ML estimates for possibly hypothetical materials

When tetragonal CdSr2H6 [P42/mnm] is calculated with ML-HSEsol, the formation energy per atom is -0.34 eV per atom.
We ran ML-r2SCAN on DyAl2Si2 [P-3m1] and found that its formation energy per atom is -0.42 eV per atom.
When monoclinic ordered Ba1.5Sr0.5Co3O8 [P21/m] is calculated with ML-r2SCAN, the formation energy per atom is -1.79 eV per atom.
We ran ML-optB86b-vdW on trigonal bismuth dichloride (BiCl2) [P-3m1] and found that its formation energy per atom is -0.87 eV per atom.
We ran ML-r2SCAN on trigonal CdBi2Ba3O9 [P-3m1] and found that its formation energy per atom is -1.95 eV per atom.
When orthorhombic Ni5MnO10B2 [Pnma] is calculated with ML-r²SCAN+U, the formation energy per atom is -1.78 eV per atom.
We ran ML-r2SCAN on rhombohedral PbTl3K3O8 [R-3m] and found that its formation energy per atom is -1.19 eV per atom.
When monoclinic YTiP2O8 [C2] is calculated with ML-r²SCAN+U, the formation energy per atom is -3.11 eV per atom.
We ran ML-r2SCAN on tetragonal IrRuCaC2 [I-4m2] and found that its formation energy per atom is -0.15 eV per atom.
We ran ML-r2SCAN on Mg3NbAlN2 [Pmma] and found that its formation energy per atom is -0.78 eV per atom.
When hexagonal ZrAu3Li6 [P63/m] is calculated with ML-r2SCAN, the formation energy per atom is -0.41 eV per atom.
We ran ML-r2SCAN on Ti2Ni5Al [Fmmm] and found that its formation energy per atom is -0.46 eV per atom.
We ran ML-r²SCAN+rVV10 on triclinic WBi4Sr2Ba8O7 [P1] and found that its formation energy per atom is -2.20 eV per atom.
We ran ML-r²SCAN+rVV10 on BiCuS2 [R-3m] and found that its formation energy per atom is -0.26 eV per atom.
We ran ML-r2SCAN on rhombohedral Au2Mg4Ge [R-3m] and found that its formation energy per atom is -0.38 eV per atom.
When triclinic lithium magnesium phosphate (LiMgPO4) [P1] is calculated with ML-r2SCAN, the formation energy per atom is -2.73 eV per atom.
When rhombohedral AuTiPd5 [R32] is calculated with ML-r2SCAN, the formation energy per atom is -0.42 eV per atom.
When tetragonal AgPt2Ca5 [I4/mcm] is calculated with ML-r2SCAN, the formation energy per atom is -0.68 eV per atom.
We ran ML-r²SCANh on orthorhombic PtFr2P2 [Cmcm] and found that its formation energy per atom is -0.68 eV per atom.
When cubic Mn4BaF12 [Im-3m] is calculated with ML-r²SCAN+U, the formation energy per atom is -3.11 eV per atom.
We ran ML-r2SCAN on monoclinic Al3Be22Si24P47 [P2] and found that its formation energy per atom is -0.40 eV per atom.
We ran ML-r2SCAN on trigonal In2Hf2N [P-3m1] and found that its formation energy per atom is -0.84 eV per atom.
We ran ML-HSEsol on rhombohedral AcSn2PoCO3F [R3m] and found that its formation energy per atom is -1.86 eV per atom.
We ran ML-r²SCAN+U on triclinic CuCa2SeO6 [P-1] and found that its formation energy per atom is -1.90 eV per atom.
When Ca4AcIr [I4/m] is calculated with ML-r2SCAN, the formation energy per atom is -0.26 eV per atom.
When tetragonal Sc8SiAs3S4 [P4mm] is calculated with ML-r2SCAN, the formation energy per atom is -1.77 eV per atom.
We ran ML-r²SCAN+rVV10 on triclinic GeSi2P4 [P-1] and found that its formation energy per atom is -0.11 eV per atom.
We ran ML-r2SCAN on Sr8Cu2Ag2Sb2Pd [I4mm] and found that its formation energy per atom is -0.52 eV per atom.
When cubic PdMg23Ti6 [Fm-3m] is calculated with ML-r2SCAN, the formation energy per atom is 0.00 eV per atom.
When tetragonal NH4TcO4 [I41/a] is calculated with ML-r²SCAN+rVV10, the formation energy per atom is -1.10 eV per atom.
When orthorhombic Mg3HfN4 [Cmmm] is calculated with ML-PBEsol, the formation energy per atom is -1.02 eV per atom.
We ran ML-r2SCAN on hexagonal ZrZn2Ag2O5 [P63] and found that its formation energy per atom is -1.73 eV per atom.